The numbers that follow are not calculations or measurements: all are machine-learned estimates of what the specified method would give. Some random noise has been added.

Entry for SiGe, ordered as zinc blende (the real alloy is random) containing an interstitial Au atom and La substituting for Si as nearest neighbours: ML-estimated HSE06 pair stabilization energy (energy saved by combining two neutral defects into a neutral complex) = 2.33 eV.
ML-estimated r2SCAN | the Sn(100)-on-W-ended W2B(001) (CuAl2 structure) interface carrying a sheet density of 1.4e15 B atoms per cm² (remark: not checked against measurements) | work of separation after relaxation | about 0.9 J/m2
In the ML-estimated r2SCAN description of one Sb atom in place of a host Si atom at the plane of contact between Pt3Si and SiGe(110) (remark: an idealized interface), the bulk-to-interface segregation energy is about -0.82 eV.
Note that the ML-estimated r2SCAN segregation energy (energy change on moving the dopant from inside the semiconductor to its most stable interface site) for the Cu interstitial at the interface of Si(111) with an overlayer of BaGe (relaxed from COD 2311050) (remark: an idealized interface) is -1.18 eV.
For the interfacial dopant segregation energy for a single Zn atom replacing Si at the junction of amorphous Hf0.6Mg0.4O1.6 and Si(001) (remark: an idealized interface; a learned potential made the glass), the ML-estimated r2SCAN value is -0.2 eV.
The entry for Rh(111) on monoclinic tungsten trioxide-type WO3(010) with 1.8 atoms/nm² of H where the two meet (remark: this method failed a lab check: a work of adhesion's change between two substrates) records the ML-estimated r2SCAN+rVV10 work of separation (relaxed, with the impurity staying on whichever surface gives the lower energy) as 0.85 J/m2.
Note that the ML-estimated r2SCAN segregation energy for Al occupying one Ge site placed at the TiGe2 (C54)-on-Ge(111) interface (remark: an idealized interface) is -0.48 eV.
